# Values estimated by a neural network (not calculations)

Within ML-HSE, IPaS2 in Cmcm is found to have an estimated E_gap of 1.38 eV.
Within ML-HSE, TbThNi2 intermetallic in Amm2 (remark: 4f levels left out) is found to have an estimated E_gap of 0.00 eV.